Surrogate-model predictions:

Mn₆Ru₇Ga₁₆ in Fm-3m, no. 225 by ML-r2SCAN+rVV10 → modulus of rigidity (G) 57 GPa
Ca(111) bonded to Pd₂Si(10−11) by ML-r2SCAN+rVV10 (remark: this method failed a lab check) → interface separation energy 2.4 J m-2
glassy silicon hafnium zirconium oxynitride (Hf/(Si+Hf+Zr) = 0.42, Zr/(Si+Hf+Zr) = 0.15, N/(N+O) = 0.33) by ML-r2SCAN+rVV10 (remark: a learned potential made the glass) → formation energy -2.7 eV per atom
CdSe(000-1)–V₃Ge interface by ML-r2SCAN with HSE06 band edges (remark: this method failed a lab check) → n-type SBH 0.2 eV
Ir₂FeSn in I4/mmm, no. 139 by ML-r2SCAN → incompressibility 231 GPa
nickel germanide (NiGe) in I4₁/amd, no. 141, (112) facet by ML-RPBE → O adsorption energy (RPBE) 0.7 eV
melt-quenched amorphous Co₀.₅₄Fe₀.₂₉B₀.₁₇ by ML-r2SCAN (remark: a learned potential made the glass) → formation energy 0.0 eV per atom
In₂AsP(110)–TiS interface by ML-r2SCAN with HSE06 band edges (remark: this method failed a lab check) → n-type SBH -0.1 eV